Estimated by a model fitted to DFT

We ran ML-r2SCAN+rVV10 on Fm-3m Rh(100) on P-3m1 MgCl2(0001) (remark: this method failed a lab check: work of separation) and found that its W_sep is 0.32 J/m².
We ran ML-r2SCAN+rVV10 on the cubic TiW(110) [bcc (110)]/zircon-type ZrSiO4(100) interface (remark: this method failed a lab check: work of separation) and found that its W_sep is 1.77 J/m².
When the trigonal SiTe2(0001)/rhombohedral ZnSnF6(01-12) interface is calculated with ML-r2SCAN+rVV10 (remark: this method failed a lab check: work of separation), the W_sep is 0.19 J/m².
We ran ML-r2SCAN+rVV10 on the cubic FeCo(110)/tetragonal K2MgH4(001) interface (remark: this method failed a lab check: work of separation) and found that its W_sep is 0.44 J/m².
When P63/mmc Ru(0001) on Fd-3m ZrW2(110) is calculated with ML-r2SCAN+rVV10, the W_sep is 5.33 J/m².
We ran ML-r2SCAN+rVV10 on the rhombohedral TlBiS2(10-14)/cubic NaBr(100) interface and found that its W_sep is 0.51 J/m².
When the orthorhombic BaAg2(011)/cubic CdTe(110) interface is calculated with ML-r2SCAN+rVV10 (remark: this method failed a lab check: work of separation), the W_sep is 0.88 J/m².
We ran ML-r2SCAN+rVV10 on Pmmn Cu3Al(021) on I-42d AgGaS2(110) (remark: this method failed a lab check: work of separation) and found that its W_sep is 1.52 J/m².
We ran ML-r2SCAN+rVV10 on the CsCl-type TiTc(100)/rhombohedral Sb2Te2Se(0001) interface (remark: this method failed a lab check: work of separation) and found that its W_sep is 2.02 J/m².
We ran ML-r2SCAN+rVV10 on the interface between V(110) and Y2Si2O7(111) (remark: this method failed a lab check: a work of adhesion's change between two substrates) and found that its W_sep is 1.81 J/m².
When the rhombohedral HgIn(01-12)/D8m W5Si3(110) interface is calculated with ML-r2SCAN+rVV10, the W_sep is 2.24 J/m².
We ran ML-r2SCAN+rVV10 on the TaN(10-11) (P-6m2)/orthorhombic Ag3Sn(021) interface and found that its W_sep is 2.76 J/m².
When the cubic SrHg(110)/rutile-type RuO2(100) interface is calculated with ML-r2SCAN+rVV10, the W_sep is 2.59 J/m².
We ran ML-r2SCAN+rVV10 on Fd-3m PrMg2(100) on Pm-3m Ti3AlN(100) and found that its W_sep is 2.13 J/m².
When Fm-3m KF(100) on R-3 BaSnF6(01-12) is calculated with ML-r2SCAN+rVV10, the W_sep is 0.43 J/m².
We ran ML-r2SCAN+rVV10 on the monoclinic Nb6C5(11-1)/bcc Cr(100) interface and found that its W_sep is 3.57 J/m².